Estimates, from a fitted model

ML-estimated volume per atom V₀ [Å³]:
FeAg0.92Na0.08I4O12: 14.8
BaMnGeSe4: 29
CsAuSn4O12: 14.9
Ba2H8IrO8: 10.6
Rb2CrS4: 29
Ti3N4: 9.6
Fe0.91Cu0.09Cr2S4: 17.7
Ag4SO5: 13.9
SrCdO2: 14.7
Co8Ge2B3: 10.0
Ta2Cd2S7: 21
Al3Ru2Br15: 31
YBaCo3.54Fe0.46O7: 13.4
Sr2LaTaCu2O8: 12.9
RbV3Ca3O11: 14.9
Ga0.8Al1.2O3: 9.2